Estimates for ideal, clean interfaces

{"formula": "film of Pm-3n Mo3Ga(111) on R-3m RbLuO2(0001)", "xc": "ML-predicted r2SCAN+rVV10", "remark": "this method failed a lab check: work of separation", "work of separation [J/m²]": 0.52}
{"formula": "film of I4/mmm TiH2(101) on Fm-3m Pt(110)", "xc": "ML-predicted r2SCAN+rVV10", "work of separation [J/m²]": 4.14}
{"formula": "P63/mmc BaAgSb(10-10) on P213 OsSi(110)", "xc": "ML-predicted r2SCAN+rVV10", "work of separation [J/m²]": 1.53}
{"formula": "film of Fm-3m Au(110) on Cmcm CaTi2O4(001)", "xc": "ML-predicted r2SCAN+rVV10", "work of separation [J/m²]": 2.01}